These calculated values have been blurred a little, so none is exact

## polar orthorhombic HfO$_2$, H$_{i}$ diffusion, charge state -1
approximate HSE06 hybrid DFT results
migration barrier (along [1 0 0]): 1.09 eV